Estimates, from a fitted model

Table. ML-estimated band gap [eV].
zinc cadmium phosphide Zn1.6Cd1.4P2, 1.0
Rb4Ag9Ga1.2Sb2.8S12, 2.1
Be2Ti4O9F2, 3.5
Ba2Mn2As2O, 0.78
Sm4N2O3, 2.1
CrSeBr, 1.3
samarium cobalt copper oxide SmCo4Cu3O12, 0.12
lithium manganese antimonide LiMnSb, 0.8
K2MnSe4Au2 (space group P-1, No. 2), 1.6
Rb3In3Te6CO20, 4.0
In2Se2.3S0.7, 1.8
europium manganese copper oxide Eu2MnCuO6, 1.4
Ag2ZnSnTe4, 0.78
La5P2S9Cl3, 3.1
Si0.01Pb0.99Se, 0.25
BaAg2Ge3Se2S4, 2.1
potassium yttrium lanthanum sulfide KY0.1La0.9S2, 3.7
rubidium cesium oxide Rb0.95Cs0.05O, 3.0
iron chromium oxide Fe2.95Cr0.03O4, 1.2
InP0.94Sb0.06, 1.2
Ti2.4Ge1.6Tl2O9 (space group C2/m), 3.0
thallium gallium selenide TlGa5Se8, 2.4
cadmium mercury telluride Cd0.13Hg0.87Te, 0.14
titanium zirconium oxide Ti3.76Zr0.24O7, 0.57
VHO3, 2.9
Ba3B0.9Sb0.1AsO3, 2.0
scandium iron fluoride Sc0.97Fe0.03F3, 6.1
Gd4Mo(SeS)4, 1.1
WO2.97Cl0.03, 2.9
Ba2Nb0.25Ta0.75InO6, 3.9
rubidium ytterbium cadmium sulfide RbYbCdS3, 2.7
Tb4Ti2Te7Se3, 0.10